Surrogate-model predictions

When a nearest-neighbor pair of interstitial O and substitutional Cd on the Hf sublattice in monoclinic HfO2 is calculated with surrogate HSE06 (remark: shallow levels aren't counted), the ε(-1/-2) − E_V is 1.66 eV.

We ran ML-estimated HSE06 on the first-neighbour pair formed by one Be atom in place of a host Si atom and a single N interstitial in 3C-SiC (remark: shallow levels aren't counted) and found that its ε(0/-1) − E_V is 1.39 eV.

We ran ML-estimated HSE06 on a complex of one Sn atom in place of a host C atom and the Au_C substitutional defect at nearest-neighbour separation in C (Fd-3m) (remark: shallow levels aren't counted) and found that its transition level above valence band (+1/0) is 1.2 eV.

When Li at an interstitial site with the Pd_Si substitutional defect as its nearest neighbour in silicon is calculated with surrogate HSE06 (remark: shallow levels aren't counted), the transition level above valence band (+1/0) is 0.49 eV.

We ran ML-estimated HSE06 on the nearest-neighbour pair of the Cr_i defect and an interstitial Li atom in α-quartz SiO2 (P3221) (remark: shallow levels aren't counted) and found that its E(+2/+1) − E_VBM is 3.39 eV.

We ran surrogate HSE06 on substitutional Zr on the Al site paired with a single S atom replacing O at nearest-neighbour distance in α-Al2O3 (remark: shallow levels aren't counted) and found that its transition level above valence band (-1/-2) is 7.98 eV.

We ran ML-estimated HSE06 on substitutional Be on the Hf site immediately neighbouring In occupying one Hf site in HfZrO4 (Pc) (an ordered alloy) (remark: shallow levels aren't counted) and found that its E(0/-1) − E_VBM is 1.01 eV.

We ran estimated HSE06 on a C_As substitution next to substitutional Ga on the As sublattice in zinc-blende GaAs (remark: shallow levels aren't counted) and found that its 0/-1 thermodynamic level (from VBM) is 0.44 eV.

We ran estimated HSE06 on Be on In's site next to Hf on Ga's site in crystalline InGaZnO4, with Ga and Zn ordered in rows (remark: shallow levels aren't counted) and found that its transition level for +2/+1 relative to the VBM is 0.11 eV.

When an empty Ga lattice site with the Ga vacancy as its nearest neighbour in wurtzite GaN is calculated with surrogate HSE06 (remark: shallow levels aren't counted), the -2/-3 charge-state transition energy above the VBM is 2.5 eV.

We ran surrogate HSE06 on a single Cl interstitial and B at a site normally held by Zr side by side in monoclinic ZrO2 (remark: shallow levels aren't counted) and found that its transition level above valence band (+1/0) is 1.22 eV.

When W occupying one In site adjacent to Fe at an interstitial site in CuAu-I ordered InGaAs2 (an ordered alloy) is calculated with estimated HSE06 (remark: shallow levels aren't counted), the transition level above valence band (+2/+1) is 0.33 eV.